These calculated values have been blurred a little, so none is exact.

Evaluating the ΔEv (Si₀.₇₁₈₇₅Ge₀.₂₈₁₂₅ relative to Si₀.₅₉₃₇₅Ge₀.₄₀₆₂₅) for the Ge₀.₂₈₁₂₅Si₀.₇₁₈₇₅/Ge₀.₄₀₆₂₅Si₀.₅₉₃₇₅ interface on Ge(110) with approximate HSE06 + SOC gives about 0.1 eV.
Q: What is the approximate HSE06 complex binding energy (positive means attraction) for neutral defects for a complex of Ge-site Si and a H interstitial defect (Si_{Ge}–Hᵢ) in rutile germanium(IV) oxide (P4₂/mnm)? A: -0.31 eV.
Evaluating the complex binding energy (positive means attraction) for neutral defects for a complex of C-site N and Si-site P (N_{C}–P_{Si}) in 3C-carborundum with approximate HSE06 gives -1.0 eV.
With approximate HSE06, the migration energy in the (0 0 1) plane for W hopping between interstitial positions in 4H-carborundum (P6₃mc, net charge 0) is about 3.58 eV.
Estimated metastable transition level ε(6-/7-) measured down from the CBM for a complex of Hf-site W and a Hf vacancy (W_{Hf}–V_{Hf}) in ordered Hf₀.₅Zr₀.₅O₂ (Pc, ordered alloy) (remark: some electrons of W_Hf–v_Hf(-7) may be the host's own; W_Hf–v_Hf(-7) may not be converged; W_Hf–v_Hf can rearrange into a lower defect; a level of W_Hf–v_Hf may be missing) (approximate HSE06): 0.09 eV.
Within approximate r2SCAN+rVV10 with HSE06 band edges, the ΔEc (PbO relative to In₂Se₃-tet) for PbO/In2Se3-tet bilayer comes to about 2.02 eV.
In this work, the metastable transition level ε(1+/0) measured from the VBM for a complex of Al-site C and an O vacancy (C_{Al}–V_{O}) in α-aluminum(III) oxide (remark: C_Al–v_O can rearrange into a lower defect) at the approximate HSE06 level is about 4.94 eV.
For the Q (diffusion) for Ge migration by the vacancy mechanism in Pt (Fm-3m, fcc, on Pt's site, paired with a vacancy of Pt), the approximate r2SCAN value is 1.1 eV.
The barrier height ΦBn obtained with approximate r2SCAN with HSE06 band edges for RuO₂ deposited on β-Ga₂O₃(001) (remark: this method failed its lab check) is about 2.48 eV.
Density functional theory with approximate r2SCAN+rVV10 with HSE06 band edges puts the ΔEc (ZrS₂ relative to Ag₂SiS₃) for P-3m1 ZrS2(0001) on P21/c Ag2SiS3(10-1) at about -1.2 eV.
The value we adopt for the approximate HSE06 + SOC ΔEc (GaAs₀.₁₈₇₅Sb₀.₈₁₂₅ relative to AlAs₀.₆₂₅Sb₀.₃₇₅) of the AlSb₀.₃₇₅As₀.₆₂₅/GaSb₀.₈₁₂₅As₀.₁₈₇₅ interface on InP(001) is about -0.01 eV.
The predicted complex binding energy (positive means attraction) for neutral defects for Ca on Hf's site next to Sn on Hf's site in monoclinic HfO2 (P21/c) (remark: the host may rearrange around Ca_Hf–Sn_Hf(0); the host may rearrange around Ca_Hf(0)), using approximate HSE06, is about 0.20 eV.
Estimated metastable transition level ε(1+/0) measured from the VBM for a complex of Si-site Zr and a H interstitial defect (Zr_{Si}–Hᵢ) in alpha-quartz silicon(IV) oxide (P3₂21) (approximate r2SCAN): 4.6 eV.
Checked the approximate r2SCAN+rVV10 with HSE06 band edges ΔEc (MoSTe relative to WSe₂) for MoSTe/WSe₂ bilayer and got about 0.1 eV.
According to approximate HSE06 + SOC, the ΔEv (In₀.₅Al₀.₅As₀.₇₅Sb₀.₂₅ relative to In₀.₆₂₅Al₀.₃₇₅As₀.₇₅Sb₀.₂₅) for In0.5Al0.5As0.75Sb0.25/In0.625Al0.375As0.75Sb0.25 on InAs0.4375P0.5625(001) equals -0.1 eV.
Approximate r2SCAN puts the complex binding energy (positive means attraction) for V_{O}⁰ + Hᵢ¹⁺ -> (V_{O}–Hᵢ)¹⁺ for a complex of an O vacancy and a H interstitial defect (V_{O}–Hᵢ) in beta-gallium sesquioxide (C2/m) (remark: the atom fills the vacancy) at about 0.49 eV.
When a complex of an O vacancy and an O vacancy (V_{O}–V_{O}) in baddeleyite-type hafnium(IV) oxide is treated with approximate HSE06, the complex binding energy (positive means attraction) for V_{O}⁰ + V_{O}⁰ -> (V_{O}–V_{O})⁰ is about 0.0 eV.
For a system consisting of P substituting for Si in plane 4 (site 8, 4 Si neighbors) at the a-Ti₀.₅₀Si₀.₅₀/Si interface, wide sample 1, the approximate HSE06 (VASP, unrelaxed) segregation energy with respect to a bulk site is -0.34 eV.
